Calculated results with some random noise added

alpha-Al2O3, nearest-neighbor pair of a Mg_Al substitution and substitutional C on the O sublattice by approximate HSE06 (remark: C_O–Mg_Al(+5) may not be converged; the host may rearrange around C_O–Mg_Al(+3)) -> E_C − ε(+5/+3) 6.96 eV
antiferrodistortive SrTiO3, iron in place of one titanium atom by approximate HSE06 (remark: sensitive to the host's soft mode; the perfect host can distort, which the reference lacks) -> charge transition level (-1/-2) below the conduction band minimum 0.32 eV
α-quartz GeO2 [P3121], vacancy on the O sublattice and one Al atom in place of a host Ge atom on neighbouring sites by approximate HSE06 -> +1/0 level below the conduction band minimum 2.09 eV
zinc-blende BAs, H atom at an interstitial site by approximate HSE06 -> depth of the +1/0 level below the CBM 0.5 eV
polar orthorhombic HfO2, nearest-neighbor pair of a missing O atom and an Y atom occupying a Hf site by approximate HSE06 -> transition level below conduction band (+2/+1) 5.49 eV
alpha-quartz SiO2 [P3221], Al on Si's site next to N on O's site by approximate HSE06 -> -1/-2 transition level relative to the CBM (downward) 1.98 eV
bixbyite Sc2O3, Si on the Sc site beside Mg in place of one Sc atom by approximate HSE06 -> transition level below conduction band (0/-2) 0.02 eV
monoclinic ZrO2, Al_Zr-Si_Zr pair by approximate HSE06 (remark: the host may rearrange around Al_Zr–Si_Zr(+1)) -> E_C − ε(+1/0) 4.72 eV
4H-SiC [P63mc], P in place of one Si atom next to the Si vacancy by approximate HSE06 (remark: P_Si–v_Si can rearrange into a lower defect) -> depth of the -2/-3 level below the CBM 0.68 eV
2H-AlN, complex of the C-on-N substitution and Ga substituting for Al at nearest-neighbour separation by approximate HSE06 -> transition level below conduction band (0/-1) 3.78 eV
B4 ZnO, F occupying one O site with N at a site normally held by O as its nearest neighbour by approximate HSE06 -> energy of the +1/0 transition below the conduction band bottom 1.37 eV
fluorite CaF2, O on the F site by approximate HSE06 (remark: the host may rearrange around O_F(+1)) -> +1/0 thermodynamic level below the CBM 7.77 eV
bixbyite Y2O3, Si_Y substitution paired with a vacant O site by approximate HSE06 -> transition level below conduction band (-1/-3) 0.3 eV